Estimated by a model fitted to DFT

Ni3Ge(110) on a BaZnF4(010) substrate / ML-r2SCAN+rVV10 (remark: this method failed a lab check: work of separation) / work of interfacial separation: 0.71 J m⁻²
Ti8C5(0001) on a LaMg2(111) substrate / ML-r2SCAN+rVV10 / work of interfacial separation: 3.26 J m⁻²
KPrS2(0001) on an AgInSe2(101) substrate / ML-r2SCAN+rVV10 / work of interfacial separation: 0.4 J m⁻²
HfTe2(0001) on a RuO2(110) substrate / ML-r2SCAN+rVV10 / work of interfacial separation: 0.45 J m⁻²
InSiTe3(0001) on a K2S(111) substrate / ML-r2SCAN+rVV10 / work of interfacial separation: 0.28 J m⁻²
Sc(0001)/rock salt-structured HfN(110) stack / ML-r2SCAN+rVV10 (remark: this method has passed no lab check, and failed one on pairs that react) / work of separation (WoS): 3.88 J m⁻²
Mo(110)/delafossite-structured PdCoO2(01−11) stack / ML-r2SCAN+rVV10 (remark: this method has passed no lab check, and failed one on pairs that react) / work of separation (WoS): 3.75 J m⁻²
Ti2O3(0001) on a PdAs2(100) substrate / ML-r2SCAN+rVV10 / work of interfacial separation: 2.13 J m⁻²
ZrRh3(100) on a Mo(100) substrate / ML-r2SCAN+rVV10 / work of interfacial separation: 5.03 J m⁻²
Nb2C(100) on a SnS2(0001) substrate / ML-r2SCAN+rVV10 (remark: this method failed a lab check: work of separation) / work of interfacial separation: 2.93 J m⁻²
Ta3Al2C(110) on a BaZrO3(110) substrate / ML-r2SCAN+rVV10 (remark: this method failed a lab check: work of separation) / work of interfacial separation: 1.92 J m⁻²
Pt3Sn(111)/rock salt-structured LiCl(001) stack / ML-r2SCAN+rVV10 (remark: this method failed a lab check: a work of adhesion's change between two substrates) / work of separation (WoS): 0.41 J m⁻²
Rh(100) on a HfSi(110) substrate / ML-r2SCAN+rVV10 / work of interfacial separation: 5.07 J m⁻²
LaMg3(111) on a VB(001) substrate / ML-r2SCAN+rVV10 / work of interfacial separation: 2.75 J m⁻²
SrSn(001) on a Ca(110) substrate / ML-r2SCAN+rVV10 / work of interfacial separation: 1.12 J m⁻²
Pd(111) on ThO2(110) (fluorite structure) / ML-r2SCAN+rVV10 (remark: this method failed a lab check: a work of adhesion's change between two substrates) / work of separation (WoS): 1.38 J m⁻²